Estimates, from a fitted model

Columns: ML-estimated thermal conductivity κ [W/(m K)]; ML-estimated formation energy [eV/at.]; ML-estimated Young's modulus [GPa]
TbScS3 (Pnma): 1.5 -2.3 100
Li2ScFeH8: 2.6 -0.40 90
Bi2S0.08Te2.92: 1.2 -0.16 47
ZnGeSb2: 7.4 -0.08 72
ZnSnP0.24As1.76: 2.6 -0.25 80
BaSr5S6: 4.0 -2.4 80
AlInS3: 1.4 -1.1 50
SrTe0.7Se0.3: 3.8 -2.1 59
TiNiP: 8 -1.1 260
K2ZrMoO6: 5.2 -2.7 200
SrGa2SiSe6: 0.68 -1.1 54
PrPd4As2: 7.7 -0.79 100
Nd2Se3O12: 2.1 -1.8 71
Ba3Al2Br2O5: 1.6 -3.2 70
AlSi3HO8 (P-1): 3.0 -3.0 100
Eu(BiS2)2: 0.8 -1.0 58
Na4LaRuSe4O7: 1.5 -1.6 54
Ag2PtO3: 3.5 -0.39 66
Cu0.88Ag0.085Rb0.015InTe2 (I-42d): 2.4 -0.33 49
SmRhP: 7.0 -1.3 130
MnCuO3: 4.8 -1.4 160
triberyllium diphosphide: 20 -0.49 180
InMgS3: 2.0 -1.1 73
SrS3PbSbF: 0.72 -1.4 50
Ca3Zr2Te7: 0.9 -1.4 50
Rb4SiO4: 0.8 -2.3 35
Pr0.01Er0.99PO4: 7.4 -3.4 170
KLu(SO4)2: 2.4 -2.4 57
NaTiF5 (Immm): 2.2 -3.4 50
B0.11Ga0.89N: 17 -0.73 300
thallium dilead pentabromide: 0.36 -1.0 22
ZrMoP: 13 -1.1 300